A fitted model's guesses for materials that may not exist (not first-principles results)

TiO$_2$(100) (rutile structure) with a Pb(111) overlayer by ML-r2SCAN+rVV10 with HSE06 band edges -> electron injection barrier 0.31 eV
junction between β-Al$_{0.5}$In$_{0.25}$Ga$_{1.25}$O$_3$ and β-Ga$_{0.75}$Al$_{1.25}$O$_3$, coherently strained to (010)-oriented β-In$_{0.25}$Ga$_{1.75}$O$_3$ by an ML model of a dielectric-dependent hybrid+SOC (remark: this method failed a lab check) -> valence band offset (β-Al$_{0.5}$In$_{0.25}$Ga$_{1.25}$O$_3$ relative to β-Al$_{1.25}$Ga$_{0.75}$O$_3$) 0.15 eV
junction between GaSb$_{0.9375}$As$_{0.0625}$ and In$_{0.3125}$Ga$_{0.6875}$As$_{0.25}$Sb$_{0.75}$, coherently strained to (001)-oriented Al$_{0.5}$Ga$_{0.5}$Sb by ML-HSE06+SOC (remark: this method failed a lab check) -> valence band offset (GaAs$_{0.0625}$Sb$_{0.9375}$ relative to In$_{0.3125}$Ga$_{0.6875}$As$_{0.25}$Sb$_{0.75}$) 0.08 eV
amorphous Hf64Zn36 oxide by ML-r2SCAN+rVV10 (remark: a learned potential made the glass) -> ΔE$_{form}$ -3.13 eV atom⁻¹
Fm-3m Rb2S(111) on Cm B4C(010) by ML-r2SCAN+rVV10 (remark: this method failed a lab check) -> work per unit area to separate the interface into two free surfaces 1.07 J/m2
amorphous Fe52La48 oxynitride with 31% N by ML-r2SCAN+rVV10 (remark: a learned potential made the glass) -> ΔE$_{form}$ -2.30 eV atom⁻¹
tetragonal HfPt$_6$Ag intermetallic in #123, (001)-oriented surface by ML-r2SCAN -> surface energy per unit area 1.66 J/m2
B impurity in Al at T = 700 K by ML-r2SCAN -> grain boundary segregation free energy -0.78 eV
monolayer Bi2Se3 on Ru(10-10) by ML-r2SCAN+rVV10 -> unrelaxed work of separation W$_{sep}$ 4.36 J/m2
CdTe in R3m, temperature: 300 by ML-r2SCAN+rVV10 -> r2SCAN-BTE orientationally averaged lattice thermal conductivity at 300 K in the isotopically pure limit 4.0 W/(m K)
RaAgFeF6 in P42nm by ML-r2SCAN+U -> predicted band gap 2.29 eV
glassy Fe-Co-B (25 at.% Co and 10 at.% B, balance Fe) by ML-r2SCAN (remark: a learned potential made the glass; the modulus is about 15% above a fully relaxed glass's) -> Young's modulus 159 GPa
tetragonal Ba$_2$Mg$_4$Zn$_3$In intermetallic in #115 by ML-r2SCAN -> predicted band gap 0.00 eV
Si-Te-As-B glass (35 at.% Te, 18 at.% As and 7 at.% B, balance Si) by ML-r2SCAN with HSE06's shift (remark: a learned potential made the glass; this method failed a lab check) -> predicted optical band gap (Tauc) 1.06 eV
cubic calcium lanthanum oxide (Ca$_3$LaO$_4$) in #221 by ML-r2SCAN -> incompressibility 121 GPa
non-crystalline (Al2O3)0.216(GeO2)0.353(SiO2)0.34(P2O5)0.092 by ML-r2SCAN (remark: a learned potential made the glass) -> static k value 5.33
triclinic NaBrN$_2$·3H$_2$O in #2 by ML-r2SCAN and r2SCAN+rVV10 -> total (electronic + ionic) dielectric constant 4.58
Se-Si-Ga glass (13 at.% Si and 7 at.% Ga, balance Se) by ML-r2SCAN+D3 (remark: a learned potential made the glass) -> energy of formation per atom -0.20 eV atom⁻¹
bilayer Pb$_3$As$_2$Te$_6$ by ML-r2SCAN+rVV10 (remark: this method failed a lab check) -> energy per unit area required to separate the layers 0.349 J/m2
B impurity in Ni at T = 650 K by ML-r2SCAN -> grain boundary segregation free energy -1.61 eV
SiO$_2$(100) (rutile structure) with a Ru(0001) overlayer by ML-r2SCAN+rVV10 (remark: this method failed a lab check) -> reversible work per unit area to separate the interface into two free surfaces 0.52 J/m2
RaTe in R3m, interstitial Ra by ML-r2SCAN+rVV10 with HSE06 band edges (remark: further charges may be stable) -> acceptor ionization energy (0/1-) 2.70 eV
tetragonal potassium lithium niobium oxide (K$_3$Li$_2$Nb$_5$O$_{15}$) in #100, O vacancy migration, ion charge: -2, path: the easiest by ML-r2SCAN on a learned potential's paths -> activation energy for migration 0.75 eV
triclinic strontium tin fluoride (SrSn$_2$F$_6$) in #2, (110)-oriented surface by ML-r2SCAN+rVV10 -> surface energy per unit area 0.34 J/m2
rhombohedral cadmium gallium selenide (CdGa$_2$Se$_4$) in #146 by ML-r2SCAN and r2SCAN+rVV10 -> total (electronic + ionic) dielectric constant 9.7
crystalline Ta3TiN4 on amorphous HfSiO4 with 7 O/nm² between them by ML-r2SCAN (remark: a learned potential made the glass) -> unrelaxed work of separation 2.93 J/m2
Fm-3m SnTe(100) on Cmcm KCuO2(110), fit 3 by ML-r2SCAN+rVV10 with HSE06 band edges -> valence band offset (SnTe relative to KCuO$_2$) 2.39 eV
Bi in R-3m, dilute Si solute by ML-r2SCAN+rVV10 -> E$_{sol}$ relative to the pure solute element 1.23 eV
orthorhombic Mg$_5$Pt$_2$ intermetallic in #72, (112)-oriented surface by ML-PBEsol -> surface energy per unit area 1.06 J/m2
triclinic Rb$_2$V$_3$SbSe$_{11}$ in #2 by ML-r2SCAN -> shear elastic modulus 7.5 GPa
hexagonal RbLaPo$_2$ in #194, (10$\bar{1}$0)-oriented surface by an ML model of the study of adsorption in HSE06+D4 (starting from r2SCAN+rVV10's structures) -> energy of adsorption of CO from the D4-corrected HSE06 hybrid functional -0.53 eV
tetragonal CeAg2UO2Te2 in P4mm, No. 99 by ML-HSE06 -> predicted band gap 1.43 eV